Surrogate-model predictions

We ran estimated r2SCAN+rVV10 on the TiC(110)–Ir(111) interface (remark: this method has passed no lab check, and failed one on pairs that react) and found that its work of separation is 5.09 J/m². We ran estimated r2SCAN+rVV10 on P4/mmm BaNb4O6(001) on Fm-3m YSb(100) and found that its work of separation is 1.45 J/m². We ran estimated r2SCAN+rVV10 on the Pt-terminated PtCoO$_{2}$(0001)–Au(001) interface (remark: this method has passed no lab check, and failed one on pairs that react) and found that its work of separation is 3.96 J/m². When CdGeAs$_{2}$(110) grown on CuInSe$_{2}$(110) is calculated with estimated r2SCAN+rVV10, the work of separation is 1.16 J/m². When R-3m Ti5Al2C3(0001) on C2/m Sc2Si2O7(110) is calculated with estimated r2SCAN+rVV10 (remark: this method failed a lab check: work of separation), the work of separation is 1.97 J/m². When Pnma Na2S5(110) on Pnma SrHfO3(001) is calculated with estimated r2SCAN+rVV10, the work of separation is 0.71 J/m². When Ti$_{2}$GaC(0001) grown on TaIr$_{3}$(111) is calculated with estimated r2SCAN+rVV10, the work of separation is 5.46 J/m². We ran estimated r2SCAN+rVV10 on the C49-type TiSi$_{2}$(010)–Re(0001) interface (remark: this method has passed no lab check, and failed one on pairs that react) and found that its work of separation is 5.03 J/m².